Estimates, from a fitted model

For each compound: ML-estimated highest Γ-point phonon frequency [wavenumbers]; ML-estimated Young's modulus [GPa]
C16H8Br0.04I1.96N2O2: 3382 15
WS3: 524 50
PbCaMnRuO6: 710 150
GdCr3(GaO3)4: 739 250
CeAsSb2 [P4/nmm]: 183 90
Ba4LaBi3O12: 619 120
MgDyO3: 648 210
Tb6TeAu2O13: 711 150
Ta4Se9Br4O: 502 37
SrHg2Se3: 194 46
BCN: 1443 715
Pb0.02Mg0.98O: 455 290
YH3Br3N: 2201 24
Rb2PdN2 [P-3m1]: 1134 38
GdGe3Os [I4mm]: 289 140
HgBi2Se4: 179 42
CeGeO4: 760 170
BaAsSe3: 282 36
SnGeO3: 720 74
NaFe(SnO3)2: 730 200
SV2O8: 1251 90
ScC2: 1642 150
TaGd0.4Fe0.77Te3: 245 66
ZrV2Te4O17: 995 77